Approximate values from a learned model for known or invented materials (not first-principles results).

[ML-r2SCAN+rVV10 shifted to the HSE06 gap] PuSrBr₆ (R-3): onset of direct absorption at 1 per μm = 2.16 eV
[ML-r2SCAN+rVV10 shifted to the HSE06 gap] C₃H₅KN₂O₅ (Pnnm): onset of direct absorption at 1 per μm = 5.21 eV
[ML-r2SCAN+rVV10 shifted to the HSE06 gap] Fr3Er2I9 (P63/mmc): onset of direct absorption at 1 per μm = 4.04 eV
[ML-r2SCAN+rVV10 shifted to the HSE06 gap] PH₄F (F-43m): onset of direct absorption at 1 per μm = 7.45 eV